Estimates for ideal, clean interfaces

ML-predicted r²SCAN+rVV10 predicts that DyNiSb(110) on a B₆As(10-11) substrate has a work per unit area to separate the interface into two free surfaces of 2.51 J m-2.